Rough figures, taken from calculations and perturbed at random.

Within approximate DFT-HSE06, the metastable (+/0) CTL below the CBM for the Na-vacancy pair (NaZn–VO) in zincite (OZn) comes to -0.25 eV.
The value we adopt for the approximate HSE06 with spin–orbit coupling conduction band step from Al0.75Ga0.25As to In0.0625Ga0.9375As of Al0.75Ga0.25As/In0.0625Ga0.9375As on GaAs(110) is about -0.1 eV.
For a system consisting of Im-3 IrSb3(110) on P-4m2 CdZnTe2(100) [zincblende (110)], the approximate r²SCAN+rVV10 with HSE06 band edges conduction band step from CdZnTe2 to IrSb3 is about 0.20 eV.
Evaluating the work of separation for I-4 Hg2GeSe4(001) on R3m BaTiO3(11-20) with approximate r²SCAN+rVV10 gives 0.6 J/m^2.
Within approximate r²SCAN+rVV10 with HSE06 band edges, the conduction band step from MoSeS to WTeSe for a WTeSe/MoSeS heterobilayer comes to 0.3 eV.
When C in place of Ge or Si at the interface of Ge on Si(110) (1.59×10¹⁴ per cm²) is treated with approximate DFT-r2SCAN, the substitutional impurity energy in the fifth atomic plane of silicon, referenced to the principal interfacial site is 0.0 eV.
The entry for the S-Sn pair (SSi–SnSi) in diamond cubic Si records the approximate DFT-HSE06 E_bind (positive if bound) for neutral pair from neutral constituents as about 0.4 eV.
We report the approximate DFT-HSE06 highest solute-jump saddle-point energy Esp for diffusion of Be-site Cu via Be vacancies in BeO (P6_3mc, wurtzite, 2- charge state, unpaired electrons: 1) as about 0.77 eV.
Here the vacancy formation energy (Evf) for diffusion of Nb-site Al via Nb vacancies in Nb (Im-3m, bcc) is given by approximate DFT-r2SCAN as 2.74 eV.
With the approximate DFT-HSE06 functional, the (+/0) CTL below the CBM for the As-Ni pair (As_Si–Ni_i) in diamond cubic Si (remark: As_Si–Ni_i(0) is lower with its parts further apart) works out to 0.14 eV.
